Compound & Functional & Interface energy [J/m²] \\
\hline
Pt$_3$In contact to Ge(100) & ML-DFT-r2SCAN & -0.21 \\
PtGe$_2$ contact to GaP(100) & ML-DFT-r2SCAN & 0.82 \\
Pb contact to AlSb(110) & ML-DFT-r2SCAN & 0.50 \\
NiAs2 on CdS(0001) & ML-DFT-r2SCAN & 0.94 \\
Be$_5$Au contact to AlGaN$_2$(0001) & ML-DFT-r2SCAN & -0.84 \\
ZrOs contact to α-Ga$_2$O$_3$(11$\bar{2}$0) & ML-DFT-r2SCAN & -2.44 \\
Ti$_3$AlC$_2$ contact to CdTe(001) & ML-DFT-r2SCAN & -0.79 \\
TiCr2 on AlP(001) & ML-DFT-r2SCAN & 0.44 \\
Sc$_5$Si$_3$ contact to 6H-SiC(000$\bar{1}$) & ML-DFT-r2SCAN & 1.56 \\
MoNi$_3$ contact to Si(111), with Zn segregated at the interface & ML-DFT-r2SCAN & -0.24 \\
CoPt3 on O-terminated diamond(001) & ML-DFT-r2SCAN & 0.18 \\
Ca$_5$Ag$_3$ contact to GaN(000$\bar{1}$) & ML-DFT-r2SCAN & 0.81 \\
Eu contact to Ga$_2$AsSb(001) & ML-DFT-r2SCAN & -3.21 \\
RhSn$_2$ contact to AlSb(110) & ML-DFT-r2SCAN & 0.59 \\
ZrBi contact to α-Ga$_2$O$_3$(0001) & ML-DFT-r2SCAN & -3.18 \\
TiPt$_8$ contact to AlN(10$\bar{1}$0) & ML-DFT-r2SCAN & 1.82 \\
YCu$_2$ contact to AlGaSb$_2$(001) & ML-DFT-r2SCAN & -0.49 \\
LaSi contact to Cd$_2$SeTe(001) & ML-DFT-r2SCAN & -1.22 \\
Y$_5$Si$_3$ contact to Ge(100) & ML-DFT-r2SCAN & -0.56 \\
Ni$_3$Ge contact to InGaP$_2$(110) & ML-DFT-r2SCAN & 0.76 \\
YNi contact to SiGe(100) & ML-DFT-r2SCAN & -1.05 \\
PdTe$_2$ contact to 3C-SiC(100) & ML-DFT-r2SCAN & 1.31 \\
LaSi contact to CdZnTe$_2$(001) & ML-DFT-r2SCAN & -0.78 \\
TiZn$_3$ contact to c-BN(110) & ML-DFT-r2SCAN & 2.99 \\
TiCr$_2$ contact to In$_2$AsP(001) & ML-DFT-r2SCAN & 0.01 \\
LaSi2 on c-BN(001) & ML-DFT-r2SCAN & 3.06 \\
BaSi contact to AlGaSb$_2$(110) & ML-DFT-r2SCAN & -0.47 \\
VIr on Si(111) & ML-DFT-r2SCAN & 0.11 \\
TiIr$_3$ contact to Si(110), with Cl segregated at the interface & ML-DFT-r2SCAN & -0.32 \\
FeGe contact to GaSb(100) & ML-DFT-r2SCAN & 1.44 \\
Nb$_3$Sb contact to SiGe(110) & ML-DFT-r2SCAN & 0.70 \\
PtGe contact to GaN(000$\bar{1}$) & ML-DFT-r2SCAN & 1.38 \\